Surrogate-model predictions

| compound | space group | case | theory | remark | result |
|---|---|---|---|---|---|
| A-lanthanum(III) oxide | - | Y-C pair (Y_La–C_La) | estimated HSE06 | shallow levels aren't counted | (3-/5-) CTL above the VBM 4.37 eV |
| α-quartz silicon dioxide | P3_221, No. 154 | Zn-Mg pair (Zn_Si–Mg_Si) | ML-estimated HSE06 | shallow levels aren't counted | (-/2-) CTL above the VBM 3.63 eV |
| monoclinic zirconium oxide | P2_1/c, No. 14 | Ta-O pair (Ta_Zr–O_Zr) | ML-HSE06 | shallow levels aren't counted | (0/-) CTL above the VBM 3.12 eV |
| zinc blende SiGe | - | H-S pair (H_i–S_Ge), an ordered alloy | estimated HSE06 | shallow levels aren't counted | (0/-) CTL above the VBM 1.05 eV |
| diamond (carbon) | - | Co-P pair (Co_i–P_C) | ML-HSE06 | shallow levels aren't counted | (+/0) CTL above the VBM 2.98 eV |
| InGaZnO4 | P2/m | vacancy of Zn next to interstitial vanadium (V, which isn't a vacancy), an ordered alloy | estimated HSE06 | shallow levels aren't counted | (2+/+) CTL above the VBM 0.27 eV |
| 4H-silicon carbide | - | Mg-Be pair (Mg_C–Be_Si) | surrogate HSE06 | shallow levels aren't counted | (2+/+) CTL above the VBM 0.57 eV |
| diamond cubic silicon | - | Co-Au pair (Co_Si–Au_Si) | surrogate HSE06 | shallow levels aren't counted | (+/0) CTL above the VBM 0.02 eV |
| monoclinic HfO2 | P21/c | Lu on Hf's site next to interstitial C | ML-predicted HSE06 | shallow levels aren't counted | (0/-) CTL above the VBM 3.35 eV |
| wurtzite aluminum nitride | P6_3mc, No. 186 | vacancy-Mn pair (V_N–Mn_Al) | ML-estimated HSE06 | shallow levels aren't counted | (-/2-) CTL above the VBM 5.11 eV |
| 2H-tungsten disulphide | P6_3/mmc, No. 194 | N-Se pair (N_i–Se_S) | ML-estimated HSE06 | shallow levels aren't counted | (0/-) CTL above the VBM 0.91 eV |
| HfZrO4 | Pc | As on O's site next to In on Hf's site, an ordered alloy | surrogate HSE06 | shallow levels aren't counted | (4+/2+) CTL above the VBM 1.99 eV |